Values estimated by a neural network (not simulated directly).

an ML model of the study of adsorption in HSE06+D4 (starting from r2SCAN's structures) run on Pt₂ZnSi (Cmcm, no. 63), (010)-oriented surface finished: ΔE_ads of O (HSE06-D4) = 0.9 eV
ML-RPBE run on KAs (P4/nmm), (001) surface finished: RPBE-calculated carbon adsorption energy ΔE_C* = 4.4 eV
an ML model of the study of adsorption in HSE06+D4 (starting from r2SCAN's structures) run on Sc₃Cr₄CoB₁₆ (P1̄, no. 2), (110)-oriented surface finished: ΔE_ads of O (HSE06-D4) = -2.0 eV
ML-RPBE run on ScRu₂Al (P4/mmm, no. 123), (103)-oriented surface finished: RPBE-calculated hydrogen adsorption energy ΔE_H* = -0.9 eV
an ML model of the study of adsorption in HSE06+D4 (starting from r2SCAN's structures) run on Ti₇Pt₃ (C2/m, no. 12), (001)-oriented surface finished: ΔE_ads of H (HSE06-D4) = -1.3 eV
an ML model of the study of adsorption in HSE06 (starting from r2SCAN+rVV10's structures) run on Mg₂Ir₅CuGe₂ (P4/mbm, no. 127), (110)-oriented surface finished: DFT-HSE06 adsorption energy of atomic oxygen = 0.1 eV
an ML model of the study of adsorption in HSE06+D4 (starting from r2SCAN's structures) run on MgGe₃ (P6₃/mmc, no. 194), (101̄0)-oriented surface finished: adsorption energy E_ads of CO calculated using HSE06 with the D4 dispersion correction = -0.4 eV
ML-RPBE run on Sc₄Rh₂PdAg (R3̄m, no. 166), (011̄5)-oriented surface finished: RPBE-calculated nitrogen adsorption energy ΔE_N* = -1.3 eV
ML-RPBE run on Zr₂PtSi₃ (Amm2, no. 38), (111)-oriented surface finished: RPBE-calculated hydrogen adsorption energy ΔE_H* = -0.3 eV
an ML model of the study of adsorption in HSE06+D4 (starting from r2SCAN+rVV10's structures) run on HfNbC₂ (R3̄m, no. 166), (101̄4)-oriented surface finished: adsorption energy E_ads of CO calculated using HSE06 with the D4 dispersion correction = -0.9 eV
ML-BEEF-vdW, on RPBE's structures run on Ni₂Zr₂Ge (P3m1, no. 156), (011̄1)-oriented surface finished: BEEF-vdW hydrogen adsorption energy E_ads = -0.9 eV
ML-RPBE run on La₂IrPd (Amm2, no. 38), (001)-oriented surface finished: RPBE adsorption energy of CO = -1.6 eV
ML-RPBE run on CeAsGa (Pnma, no. 62), (011)-oriented surface finished: RPBE adsorption energy of CO = -0.7 eV
ML-RPBE run on DyFe₂Al₄ (I4/mmm, no. 139), (001)-oriented surface finished: RPBE-calculated oxygen adsorption energy ΔE_O* = -1.8 eV
ML-RPBE run on YMg₂Pd₅ (I4/mmm, no. 139), (100)-oriented surface finished: RPBE adsorption energy of CH₃ = 0.7 eV
ML-RPBE run on Fe₄Pd₉Pt₃ (P3̄m1, no. 164), (0001)-oriented surface finished: RPBE-calculated hydrogen adsorption energy ΔE_H* = -0.2 eV
an ML model of the study of adsorption in HSE06 (starting from r2SCAN's structures) run on Nd₃CoNi₄Te₅P₄ (P4/mmm, no. 123), (114)-oriented surface finished: DFT-HSE06 adsorption energy of atomic hydrogen = -0.3 eV
ML-RPBE run on ordered In₀.₅Al₀.₅As (I4̄2d, no. 122), (112)-oriented surface finished: RPBE-calculated hydrogen adsorption energy ΔE_H* = 0.5 eV
ML-RPBE run on Sr3Ta4O12 (Im-3), (100) surface finished: RPBE adsorption energy of CO = -1.4 eV
an ML model of the study of adsorption in HSE06+D4 (starting from r2SCAN+rVV10's structures) run on Cs₃In₂P₃ (P2₁/m, no. 11), (210)-oriented surface finished: ΔE_ads of H (HSE06-D4) = 0.1 eV
ML-RPBE run on CuV₄Te₈ (Pm, no. 6), (101̄)-oriented surface finished: RPBE-calculated hydrogen adsorption energy ΔE_H* = 0.4 eV
an ML model of the study of adsorption in HSE06 (starting from r2SCAN's structures) run on HgZr₅S₈ (Fm3̄m, no. 225), (111)-oriented surface finished: adsorption energy E_ads of OH calculated with the HSE06 hybrid functional = -1.4 eV
ML-BEEF-vdW, on RPBE's structures run on K3Cu5Sc (Fmm2), (010) surface finished: BEEF-vdW sulfur adsorption energy E_ads = -2.3 eV
ML-BEEF-vdW, on RPBE's structures run on Nb₂V₂Ge₃As₃Pd₂ (P2/m, no. 10), (110)-oriented surface finished: BEEF-vdW sulfur adsorption energy E_ads = -1.5 eV